README: all listed values are machine-learned estimates of what the stated method would give and should not be cited as calculations or measurements. Some random noise has been added.

The entry for the defect in Ge made by adding an extra Ti atom between lattice sites to a vacant site bordered by four S in substitutional positions records the ML-HSE sequential binding energy (energy with which the preformed neutral cluster holds one further neutral interstitial) as about 2.7 eV.
For a vacancy with three C on neighbouring lattice sites in silicon after capturing the Co_i defect, the sequential binding energy (energy with which the preformed neutral cluster holds one further neutral interstitial) expected from ML-HSE is about 2.1 eV.
The predicted binding energy (positive if they attract) (between neutral defects) for Y at the Ge position next to Sn at the Ge position in zinc blende Si0.5Ge0.5 (ordered alloy), using ML-HSE, is 0.1 eV.
What does ML-HSE give for the pair binding energy for neutral defects (positive = bound) of a pair made of manganese at the aluminum position and tin at the aluminum position (MnAl–SnAl) in θ-aluminium oxide (C2/m)? about 1.0 eV.
The value we adopt for the ML-HSE E<sub>bind</sub> (neutral pair from neutral constituents, > 0 is attractive) of Re on Ge's site next to interstitial Hf in zinc-blende SiGe (F-43m, an ordered alloy) is 2.2 eV.
The ML-r²SCAN+rVV10 number for the relaxed work of separation (cost per unit area of detaching the film, with the impurity on the more favourable face) of the interface between Cu(001) and TaN(001) (rock salt structure) containing S at 6.2 atoms per nm² (remark: this method has passed no lab check, and failed one on pairs that react) is 1.2 J m-2.
The ML-r²SCAN result for the interfacial dopant segregation energy of a single Mn interstitial at the interface that Ge(110) forms with TaPd₂ (relaxed from COD 1523675) (remark: an idealized interface) is -2.9 eV.
For the total complex binding energy (summed formation energies of the neutral constituents minus that of the neutral cluster) for a complex of one vacancy and one N and three Ga on adjoining lattice sites in diamond-cubic germanium (No. 227), the ML-HSE value is 3.3 eV.
The entry for the amorphous Dy₀.₉Si₀.₁O₁.₅₅/SiGe(001) heterointerface hosting an extra S atom between lattice sites (remark: an idealized interface; a learned potential made the glass) records the ML-r²SCAN dopant segregation energy (best interface site relative to the semiconductor interior, negative if the interface is preferred) as -2.20 eV.
With ML-r²SCAN+rVV10, the relaxed separation work (lower of the values for leaving the impurity on the film or on the substrate) for the Ni(111)/KTaO₃(110) (cubic perovskite type) interface after the addition of B at a dose of 1.3e15 cm^-2 (remark: this method failed a lab check: a work of adhesion's change between two substrates) is 1.7 J m-2.
For a system consisting of the bismuth-tantalum pair (Bi$_{Ge}$–Ta$_{Ge}$) in zinc-blende SiGe (ordered alloy), the ML-HSE binding energy (positive if they attract) (between neutral defects) is 0.46 eV.
Q: What is the ML-HSE capture energy (drop in energy on adding one neutral interstitial to the neutral cluster) for an interstitial Cr atom attached to the vacancy-centred P4V cluster in diamond cubic Si (Fd-3m)? A: 2.0 eV.
In the case of the dopant-decorated vacancy N2Se2V in germanium (Ge) (remark: all defects neutral), the cumulative binding energy from ML-HSE is 8.1 eV.
The ML-HSE functional places the binding energy (positive if they attract) (between neutral defects) for N on O's site next to P on O's site in cubic Sc2O3 (Ia-3) at about 0.7 eV.
Entry for Co on Si's site next to O on Si's site in diamond cubic Si (Fd-3m): ML-HSE binding energy (> 0 is attractive) for neutral pair from neutral constituents = about 1.53 eV.
For the separation energy per unit area (after relaxation, impurity kept on the side that minimizes the energy) of the Ce(111)/ZrC(001) (rock salt type) interface with Ti at a coverage of 0.67 ML (remark: this method has passed no lab check, and failed one on pairs that react), ML-r²SCAN+rVV10 yields 3.0 J m-2.
In ML-HSE, the binding energy E_b for neutral defects (positive if bound) associated with the Li_Si-Ag_i associate in diamond cubic elemental silicon (No. 227) is 4.0 eV.
